Estimates, from a fitted model

Columns: ML-estimated specific resistance [μΩ-cm]; ML-estimated Debye characteristic temperature [K]; ML-estimated formation enthalpy [eV/atom]; ML-estimated modulus of compression [GPa]; ML-estimated highest Γ-point phonon frequency [THz]
Pd2Hf4O, 282, 184, -1.27, 169, 11.8
Nb4P3 [I4/mmm], 81, 456, -0.91, 179, 12.7
Ti0.4Nb0.6B2, 11.5, 964, -0.91, 267, 25.4
Ir2Sn2Eu, 63, 188, -0.60, 105, 6.41
In5Eu, 64, 160, -0.35, 39.2, 4.60
B3W2, 19.5, 615, -0.38, 357, 23.8
Sr2Mn4Sb4Mo3As6, 236, 256, -0.46, 68, 8.84
Cs(RuO3)2, 378, 264, -1.18, 68, 22.2
Sn2Fe2Lu, 191, 264, -0.29, 85, 7.38
Au4CdHo, 25.7, 187, -0.51, 115, 5.54
TmSiRh2, 49.1, 337, -1.09, 171, 10.8
Sr3Ge13Rh4, 127, 283, -0.49, 90, 7.61
GdAl0.86Si1.14, 68, 373, -0.67, 84, 11.8
Sn3PdZr, 73, 247, -0.59, 101, 6.30
Nb7Si, 95, 328, -0.21, 181, 9.95
Cr2ScC, 96, 551, -0.32, 159, 17.9
DyPd2As2 [I4/mmm], 43.2, 250, -0.88, 108, 7.82
CuCa3O, 36.8, 338, -1.29, 51, 8.77
Ni6Ca2P5, 38.3, 420, -0.79, 134, 12.1
Pr(Au3Co)4, 41.4, 195, -0.09, 153, 6.42
Ta0.7Hf0.3C0.964, 36.6, 579, -0.88, 312, 19.6
Mn4Al10.24B0.76, 55, 546, -0.23, 118, 14.8
FePdO2, 11.2, 428, -1.14, 180, 20.5
Ti5Ga0.96Ge2.04, 117, 449, -0.63, 126, 11.0